Estimates, from a fitted model

Columns: ML-estimated band gap E_g [electronvolts]; ML-estimated static dielectric constant; ML-estimated atomic volume [Å³]; ML-estimated formation enthalpy [eV/atom]
MoZnCu$_2$O$_6$ | 2.41, 8.9, 12.9, -1.5
SbTeOs$_{0.96}$Rh$_{0.04}$ | 0.36, 26.9, 22, -0.18
Cs$_3$Bi$_{0.86}$Sb$_{1.14}$Br$_9$ | 2.39, 13.6, 38, -1.3
Y$_2$Ni$_{0.9}$Co$_{0.1}$MnO$_6$ | 1.61, 16.5, 10.8, -2.8
ZrAgK$_2$Se$_4$ | 1.78, 11.4, 29, -1.2
Na0.24Tl2.76Nb2CuSe12 | 0.90, 18.7, 26, -0.50
SnI$_{0.0297}$S$_{0.1}$Se$_{0.87}$Cl$_{0.0003}$ | 0.91, 42.0, 27, -0.44
Li$_{0.95}$Zn$_{0.05}$Ge$_{1.94}$Ga$_{0.06}$N$_3$ | 3.78, 9.3, 11.3, -0.50
CdS$_3$ | 2.30, 12.3, 22, -0.39
MgSrGeS$_4$ | 3.30, 9.5, 24, -1.4
Bi$_2$Te$_{0.49}$Se$_{2.51}$ | 0.28, 98, 29, -0.27
Ca$_5$N$_6$Zn$_4$ | 1.80, 15.0, 15.0, -0.71
Ag$_2$NiGeSe$_4$ | 0.97, 13.5, 23, -0.25
Zn$_3$Sn$_2$NaO$_6$ | 2.79, 11.9, 14.7, -1.7
La1.95Pr0.05O3 | 5.39, 23.1, 17.2, -3.7
hexagonal Cd$_{0.3}$Ba$_{0.7}$Se (space group P6$_3$mc) | 2.63, 12.6, 31, -1.8
LiP3H2O9 | 7.98, 5.5, 11.2, -2.2
Gd$_{0.8}$BiY$_{0.2}$Fe$_2$O$_6$ | 1.98, 44.3, 12.1, -2.1
BePrNO | 3.03, 23.8, 11.9, -2.4
KSr$_{0.95}$Ca$_{0.05}$BO$_3$ | 5.75, 8.7, 14.6, -2.8
CaMnH9 | 2.84, 9.2, 8.3, -0.15
Hf$_2$Sr$_5$N$_6$ | 1.79, 18.7, 18.4, -1.3
Cu$_7$GeS$_5$I | 1.74, 10.2, 18.2, -0.33
Ag$_2$CsTeO$_6$ | 1.65, 12.5, 16.4, -0.9